# Learned estimates of DFT results

Q: What does ML-r2SCAN+rVV10 give for Ba(110) bonded to ReB2(11−20) (rhenium diboride type) (remark: this method failed a lab check)?
A: The work of separation is 2.54 J/m².

Task: estimate the ML-r2SCAN meta-GGA result for the (101) surface of Ag16Ni7FeLa16O32 (space group P4/mmm).
Answer: work function 3.15 eV

Task: estimate the ML-r2SCAN+rVV10 result for HfSi11S24 (space group P2).
Answer: estimated band gap 2.31 eV

Task: estimate the ML-r2SCAN meta-GGA result for La2SiBC (space group P21/m).
Answer: plasma frequency 2.87 eV

Q: What does ML-HSE06 with spin–orbit coupling give for an InxGa1−xAs (x = 0.1875)/Ge heterostructure on a (001) GaAs substrate (remark: this method failed a lab check)?
A: The hole barrier from the first layer into the second is -0.47 eV.

Task: estimate the ML-r2SCAN with HSE06 band edges result for C on N's site in MgAl2SiN4 (space group I-42m) (remark: further charges may be stable).
Answer: transition level above valence band (+1/0) 0.91 eV

Task: estimate the ML-r2SCAN+rVV10 result for the (010) surface of Zn3La (space group Pnma).
Answer: work function 3.54 eV

Q: What does ML-HSE06 with spin–orbit coupling give for an In0.9375Al0.0625As0.875Sb0.125/In0.6875Al0.25Ga0.0625As heterostructure on a (001) GaAs substrate (remark: this method failed a lab check)?
A: The hole barrier from the first layer into the second is 0.39 eV.

Task: estimate the ML-r2SCAN+rVV10 with HSE06 band edges result for Pt3Sn(111) bonded to CdF2(111) (fluorite type).
Answer: electron barrier 0.90 eV

Task: estimate the ML-r2SCAN meta-GGA result for the (104) surface of Hg5Rb16Te8 (space group P4/mmm).
Answer: ionization energy 3.09 eV

Q: What does ML-r2SCAN meta-GGA give for Ni2CuO3 (space group Immm)?
A: The mean linear thermal expansion at 300 K is 9.5 ppm/K.

Q: What does ML-r2SCAN meta-GGA give for largely disordered Au3Lu on an a-Al2O3 substrate (remark: a learned potential made the glass)?
A: The unrelaxed work of separation is 2.11 J/m².